AlN(101̄0) covered by Ca₅Si₃ was studied in ML-r²SCAN, where its interfacial energy equals 1.54 J m-2. Within ML-r²SCAN, Na on H-terminated diamond(111) is found to have an interfacial energy of -0.78 J m-2. Within ML-r2SCAN with HSE06 band edges, CdTe(001) covered by NbRh₃ (remark: this method failed a lab check) is found to have a ΦBn of 0.60 eV. Within ML-r2SCAN+rVV10, Cu₂Nb₂SSe₃ (P2₁/m) is found to have a rigidity modulus of 45.3 GPa. I4/mcm Mo5Si3(101) on R-3m Sb2Te3(0001) was studied in ML-r2SCAN+rVV10 (remark: this method failed a lab check), where its interfacial work of separation equals 1.78 J m-2. C₂Mo₉NZn₆ (Imm2) was studied in ML-r²SCAN, where its bulk elastic modulus equals 227 GPa. The (001) facet of Al₂GeMgSb₄ (I4̄2m) (from the bulk band edges) was studied in ML-r2SCAN+rVV10, where its ionization potential equals 5.02 eV. Within ML-r²SCAN, a stack with a mixed oxide of strontium (75%) and praseodymium (25%) between amorphous SiO₂ and amorphous HfO₂ (remark: a learned potential made the glass; this method failed a lab check; the HfO2 is largely crystalline) is found to have a threshold-voltage change (ΔVTH) of -1.053 V. The (101̄1) facet of B₂Hf (P6/mmm) was studied in ML-RPBE, where its E_ads(O) from RPBE equals -1.96 eV. Within ML-r²SCAN, BaGeRh₂Sb (Cmcm) is found to have a bare plasma frequency ωpl of 3.18 eV. Within ML-HSE06 on a learned potential's paths, Sr diffusion via vacancies in Nb₂O₄Sr (Pbcm) (ion charge: 2, path: the easiest) is found to have a barrier height for migration of 0.81 eV. Within ML-r²SCAN, barium in gold at 900 K is found to have a Gibbs energy of GB segregation of -1.57 eV. Pbam Ca2SnO4(101) on Pnma CaZrO3(001) was studied in ML-r2SCAN+rVV10 with HSE06 band edges, where its valence band step from CaZrO₃ to Ca₂SnO₄ equals 0.08 eV. Within ML-r2SCAN with HSE06 band edges, a Mg atom occupying a Sc lattice site in Sc₃Se₆Y (P2₁/m) (remark: further charges may be stable) is found to have a (1-/0) level relative to the valence band maximum of 0.00 eV. Within ML-r²SCAN, Mg₃Pd₄Si₄ (Pm) is found to have a bare plasma frequency ωpl of 4.34 eV. Within ML-r2SCAN with HSE06 band edges, Si(001) covered by ScGa₂, with As segregation (remark: this method failed a lab check) is found to have a ΦBn of 0.11 eV. Gd₂O₉Y₄ (P2₁/c) was studied in ML-r²SCAN, where its static dielectric constant ε0 equals 18.5. Within ML-r²SCAN, the (022̄7) facet of Lu₄Ni₃O₉ (R3) is found to have a surface energy per unit area of 1.32 J m-2. Within ML-HSE, CaIn2P2 (P63/mmc) is found to have a static dielectric constant ε0 of 16.2. Within ML-r2SCAN+rVV10 with HSE06 band edges, a cubic YSb(100)/trigonal Mg₃Nb₆O₁₁(011̄2) Schottky contact (remark: this method failed a lab check) is found to have a ΦBn of 0.57 eV. AcCs₃O₁₀V₂Zn₃ (P3̄m1) was studied in ML-r²SCAN, where its bulk elastic modulus equals 61 GPa. amorphous Hf₂₁Sb₁₃Se₆₆ was studied in ML-r²SCAN (remark: a learned potential made the glass), where its εs equals 20.6. Within ML-r2SCAN+rVV10, C₅H₄ (P1) (temperature: 300) is found to have an isotopically pure average lattice thermal conductivity at 300 K (r2SCAN, BTE) of 4.0 W/m·K. Hg₀.₂₅Zn₀.₇₅Se₀.₆₂₅Te₀.₃₇₅/In₀.₆₈₇₅Ga₀.₃₁₂₅P, coherently strained to (001)-oriented MgS₀.₀₆₂₅Se₀.₉₃₇₅ was studied in ML-HSE06 + SOC (remark: this method failed a lab check), where its conduction band step from Hg₀.₂₅Zn₀.₇₅Se₀.₆₂₅Te₀.₃₇₅ to In₀.₆₈₇₅Ga₀.₃₁₂₅P equals 0.08 eV.